ML-r²SCAN+rVV10 with HSE06 band edges predicts that nitrogen incorporated on the sulfur sublattice (N(S)) in VAg2KS4 (I-42m, no. 121) (remark: further charges may be stable) has a donor level (0/+1) above E_v of 0.0 eV.

ML-hybrid DFT (HSE06) gives niobium incorporated on the zirconium sublattice (Nb(Zr)) in ZrBaN2 (P4/nmm, no. 129) (remark: further charges may be stable) a donor level (0/+1) above E_v of 2.1 eV.